BaZnBO3F [P-6, No. 174], sodium replacing zinc, in the growth limit that most favours this defect by ML-r²SCAN with HSE06 band edges (remark: further charges may be stable) -> defect formation enthalpy with the Fermi energy at midgap 0.45 eV
V3TaLi4O12 [R3, No. 146], vanadium-on-tantalum antisite, in the growth limit that most favours this defect by ML-r²SCAN with HSE06 band edges (remark: further charges may be stable) -> defect formation enthalpy with the Fermi energy at midgap 0.62 eV
PdW18Se35 [P3m1] by ML-vdW-DF3-opt2 -> predicted band gap 0.00 eV
TiN(001)/antifluorite-type Li2O(110) by ML-r²SCAN+rVV10 (remark: this method failed a lab check) -> interfacial cleavage energy 1.05 J/m^2
Pt5Pd2CoAl2 [C2/m, No. 12], (110) surface by ML-DFT (r2SCAN) -> O adsorption energy (r2SCAN) 0.23 eV
GaAg2Zr3 [P4/mmm, No. 123], (110) surface by ML-DFT (r2SCAN) -> work function 3.91 eV
Dy2O6Mo [C2/c, No. 15], T = 300 K by ML-DFT (r2SCAN) -> κ_lat without phonon-isotope scattering 2.89 W/(m K)
Ti4Sb2AsP [P-3m1, No. 164] by ML-DFT (r2SCAN) -> formation energy from the elements -0.93 eV atom⁻¹
RuNbLa3O6S3 [P63/m, No. 176], neutral oxygen monovacancy, O-rich by ML-DFT (r2SCAN) -> formation energy E_f 4.73 eV
GaHf3Ba2N6 [P21/m, No. 11] by ML-DFT (r2SCAN) -> predicted band gap 0.00 eV
LiMnO(PO4) [P-1], (111) surface, from the bulk band edges by ML-hybrid DFT (HSE06) -> valence band maximum below the vacuum level 8.35 eV
a-Al2O3–ZrO2–Ta2O5 (58.1 mol% Al2O3, 38.7 mol% ZrO2, 3.2 mol% Ta2O5) by ML-r²SCAN+rVV10 (remark: a learned potential made the glass) -> formation energy relative to the pure elements -3.33 eV atom⁻¹
SnMgCu2Se2O2 [C2, No. 5], lithium interstitial defect by an ML model of the study of a defect (r²SCAN, against HSE06's band edges) (remark: further charges may be stable) -> defect formation enthalpy at mid-gap E_F under the growth conditions most favourable to the defect 1.11 eV
HfCu2Te3 [C2/m, No. 12], rhodium replacing hafnium, in the growth limit that most favours this defect by ML-r²SCAN with HSE06 band edges (remark: further charges may be stable) -> defect formation enthalpy with the Fermi energy at midgap 1.17 eV
Zn12Zr [I4/mmm, No. 139], (100) surface by ML-DFT (r2SCAN) -> surface energy γ 1.20 J/m^2
crystalline WAlC2 on amorphous HfO2 with 2 O/nm² between them by ML-DFT (r2SCAN) (remark: a learned potential made the glass) -> work of separation W_sep without relaxation 3.20 J/m^2
Ca8HfMg2Al4Zn3Pt6 [Ibam] by ML-DFT (r2SCAN) -> unscreened plasma frequency 2.72 eV
a-Al2O3–crystalline Zr3CaC4 interface by ML-DFT (r2SCAN) (remark: a learned potential made the glass; this method failed a lab check) -> WF_eff 3.49 eV
RuAl(110)/MnP-type IrSi(010) by ML-r²SCAN+rVV10 (remark: this method failed a lab check) -> interfacial cleavage energy 4.19 J/m^2
a-Se65Ge19Te16 by ML-r²SCAN+D3 (remark: a learned potential made the glass) -> energy of formation (E_form) -0.08 eV atom⁻¹
RhPt4Cu [Cmmm, No. 65] by ML-DFT (r2SCAN) -> B_0 251 GPa
Si3Ge with an a-ZrO1.45N0.36 overlayer by ML-r²SCAN with hybrid band edges (remark: a learned potential made the glass; this method failed a lab check) -> conduction band offset (barrier for electrons) 0.97 eV
monolayer MoSi2N4/Sb(0001) interface by ML-r²SCAN+rVV10 -> ideal work of separation (unrelaxed) 0.24 J/m^2
BiNaSb2O7 [C2, No. 5] by ML-DFT (r2SCAN) -> formation energy from the elements -1.56 eV atom⁻¹